Provenance: each value below was estimated by a machine-learned model emulating the named method, and none was calculated or measured. Some random noise has been added.

Using ML-estimated r2SCAN+rVV10, we find that the relaxed separation work for an overlayer of Mo (110) on BaO-terminated cubic perovskite-type BaTiO3 (001) with 9.5 atoms of H per square nanometre at the buried interface (remark: this method failed a lab check: a work of adhesion's change between two substrates) is 0.7 J/m².
We consider one Co atom in place of a host Mo atom in the first coordination shell of an added O atom on top of the layer in 1L-MoSe2, for which the ML-estimated HSE06 association energy (energy released on pairing, with all species neutral) is 1.3 eV.
Within ML-estimated HSE06, the binding energy of the complex for neutral defects (energy cost of separating the pair) for Mg on Zn's site next to interstitial Au in ZnTe (F-43m) comes to 0.2 eV.
The ML-estimated HSE06 functional places the full dissociation energy (cost of separating the cluster into a vacancy and individual dopants, all neutral) for a monovacancy with three B and one Be substituted in its first shell in diamond cubic silicon at 3.5 eV.
If you need the defect-defect binding energy for a defect pair in 1L-WSe2 with one Bi atom in place of a host Se atom next to an added Ti atom on top of the layer (remark: all defects neutral), ML-estimated HSE06 gives 1.04 eV.
We report the ML-estimated HSE06 binding energy of the complex (isolated defects minus complex) for neutral defects for a vacancy of Sc next to H on O's site in cubic Sc2O3 (Ia-3) as 1.8 eV.
Next is a vacancy of Si next to interstitial N in zinc-blende SiGe (F-43m, an ordered alloy), where ML-estimated HSE06 puts the association energy (positive means attraction) for neutral defects at 2.53 eV.
Method: ML-estimated r2SCAN; property: work of separation (relaxed separated slabs minus the joined interface, per unit area, with the impurity on its preferred side); structure: a film of TiN (001) on Ti-terminated aluminium diboride-type TiB2 (0001) with O impurities at 9.5e14 cm⁻² at the interface (remark: not checked against measurements); value: about 1.1 J/m².
This section concerns the carbon-nickel pair (C_{i}–Ni_{i}) in θ-Al2O3 (C2/m), whose binding energy (positive if they attract) (between neutral defects) in ML-estimated HSE06 is about 4.27 eV.
Density functional theory with ML-estimated HSE06 puts the binding energy of the complex (positive means attraction) for neutral pair from neutral constituents for Ca on Ti's site next to Sb on O's site in tetragonal SrTiO3 (I4/mcm) at about 1.93 eV.
Evaluating the overall binding energy for the dopant-decorated vacancy S4V in diamond-cubic germanium (remark: all defects neutral) with ML-estimated HSE06 gives about 8.8 eV.
If you need the impurity-modified work of separation for a film of Ba (110) on TaN-terminated ε-Fe2N-type Ta2N (10-11) with 13.4 atoms/nm² of N at the interface (remark: this method has passed no lab check, and failed one on pairs that react), ML-estimated r2SCAN+rVV10 gives 2.13 J/m².
At the ML-estimated HSE06 level, the binding energy (positive if they attract) (between neutral defects) for As on O's site next to P on Zn's site in wurtzite ZnO (P63mc) is 2.1 eV.
The separation energy per unit area (after relaxation, impurity kept on the side that minimizes the energy) for a film of Bi (0001) on Sc-terminated aluminium diboride-type ScB2 (0001) with 6.3e14 atoms/cm² of Cr at the interface (remark: not checked against measurements), according to ML-estimated r2SCAN, is about 2.2 J/m².
The segregation energy (energy change on moving the dopant from inside the semiconductor to its most stable interface site) for an interstitial Ag atom in the interfacial region of Bi (arsenic type)/Si (001) (remark: an idealized interface), according to ML-estimated r2SCAN, is about -1.88 eV.
Within ML-estimated HSE06, the E_bind for neutral defects (energy released on pairing) for the Mg-Au pair (Mg_{Ge}–Au_{i}) in zinc blende Si0.5Ge0.5 (ordered mixed crystal) comes to 2.6 eV.
For reference, the ML-estimated r2SCAN+rVV10 relaxed work of separation for the Bi (0001)-on-anti-anatase-type Mo2N (100) interface carrying an amount of Cl equivalent to 2.57 ML (remark: this method has passed no lab check, and failed one on pairs that react) is 1.27 J/m².
